Neural-network predictions for known or invented materials (not first-principles results):

ML-r2SCAN+rVV10 run on NaCdAlAs2 (Cmc2_1) finished: hole mass = 0.5 m_e
ML-HSE06 run on Pb2Cu4MgFeSe8 (P-42m) finished: estimated band gap = 0.0 eV
ML-r2SCAN+rVV10 run on Ag2BaGeS4(100) with a TbAs(100) overlayer (remark: this method failed a lab check) finished: work of separation = 0.7 J/m²
ML-r2SCAN+rVV10 with HSE06 band edges run on Fe(110) on LaOBr(001) (matlockite structure) finished: electron barrier = 1.3 eV
ML-r2SCAN+rVV10 run on K2CeCu2Se4 (C2/m), neutral V_Ce defect, Ce-rich regime finished: formation energy = 7.2 eV
ML-r2SCAN run on Pt (Im-3m), dilute Sn impurity finished: heat of solution from its element = -1.4 eV
ML-HSEsol run on Sr2PdH4 (Pnma) finished: electronic permittivity = 5.5
ML-r2SCAN run on Au6Zn (R-3m) finished: formation energy = 0.0 eV/atom
ML-r2SCAN+rVV10 with HSE06 band edges run on K2Te(111)/NdOCl(001) (remark: 4f levels left out) finished: valence offset (film less substrate) = 4.0 eV
ML-r2SCAN run on cuspidine-type La4Ga2O9 finished: formation energy = -3.2 eV/atom
an ML model of a dielectric-dependent hybrid + spin-orbit coupling run on β-AlxIn1−xGaO3 (x = 0.75)/β-Al1.25In0.5Ga0.25O3 heterojunction on β-In0.25Ga1.75O3(010) (remark: this method failed a lab check) finished: electron barrier from the first layer into the second = -0.1 eV
ML-HSE06 run on amorphous Si42Sr33Y18Sc7 oxynitride with 40% N (remark: a learned potential made the glass) finished: estimated gap with tail states = 3.7 eV
ML-r2SCAN run on Sc3Mg2In3 (Immm) finished: plasma frequency = 3.1 eV
ML-r2SCAN run on amorphous ZrO2/crystalline TaAl interface (remark: a learned potential made the glass; this method failed a lab check) finished: effective work function = 3.7 eV
ML-HSE06 run on amorphous 25.8Al2O3·50.3GeO2·23.9MgO (remark: a learned potential made the glass) finished: estimated gap with tail states = 4.7 eV
ML-r2SCAN+rVV10 run on Pt3Sn(111) coating on ζ-Fe2N-structured W2C(111) (remark: this method failed a lab check) finished: work of separation = 3.5 J/m²
ML-HSE06 with spin-orbit coupling where it matters, over all directions run on LiNH2 (P-421m), carriers: electrons finished: mean electron effective mass = 0.5 m_e
ML-r2SCAN run on Rh in hcp Co at 500 K finished: free energy of segregation to grain boundaries = -0.2 eV
ML-r2SCAN+rVV10 with HSE06 band edges run on orthorhombic SrZrO3(001)/MgS(100), fit 2 finished: valence offset (film less substrate) = -2.0 eV
ML-r2SCAN run on LiAl7O2N6 (P2/m) finished: mean electron effective mass = 0.4 m_e
ML-r2SCAN run on NbRuSc2 (P4/mmm) finished: bulk modulus = 117 GPa
ML-r2SCAN+rVV10 with HSE06 band edges run on Pnma LaBO3(101) on R-3m CuAlO2(01-12) finished: valence offset (film less substrate) = -2.1 eV
ML-r2SCAN run on Si2Ge8C7 (P6_3mc), C_i defect (remark: further charges may be stable) finished: transition level above valence band (0/-1) = 1.0 eV
ML-r2SCAN+rVV10 run on TiB (Pnma) finished: estimated band gap = 0.0 eV